Properties predicted by machine learning for known or invented materials (not calculations)

With ML-r2SCAN+rVV10, we obtain for the (11-3) surface of Cu2S2O7 (space group C2/c) an ionization potential of 6.1 eV.
With ML-r2SCAN meta-GGA, we obtain for (Tb,Tm)Ox-inserted amorphous SiO2/HfO2 (inserted cations: 50% Tb, 50% Tm) (remark: a learned potential made the glass; this method failed a lab check; the HfO2 is largely crystalline) a ΔVth of -0.33 V.
Calculations on the (3 1 -1) surface plane of monoclinic Rh-Ga compound Rh2Ga5 (space group C2/m) with ML-r2SCAN+rVV10 yield a work function φ of 4.5 eV.
Calculations on rhombohedral praseodymium zinc telluride (PrZnTe2) (space group R-3m) with ML-r2SCAN+rVV10 yield a modulus of rigidity (G) of 15 GPa.
With ML-r2SCAN meta-GGA, we obtain for tetragonal Ag2 Ge1 Mg1 S4 (space group I-4) an average linear thermal expansivity at room temperature of 6 ppm/K.
Calculations on an In0.625Ga0.375As0.6875P0.3125/Al0.3125Ga0.6875As0.8125P0.1875 heterostructure, (001) orientation, at the in-plane lattice constant of GaAs0.375Sb0.625 with ML-HSE06 with spin–orbit coupling (remark: this method failed a lab check) yield an Ec(second layer) - Ec(first layer) of 0.5 eV.
Calculations on ML SnS/Pb(110) with ML-r2SCAN+rVV10 with HSE06 band edges (remark: this method failed a lab check) yield a barrier height ΦBn of 0.8 eV.
With ML-r2SCAN+rVV10 with HSE06 band edges, we obtain for ML WS2/VN(100) (remark: this method failed a lab check) a barrier height ΦBn of 0.3 eV.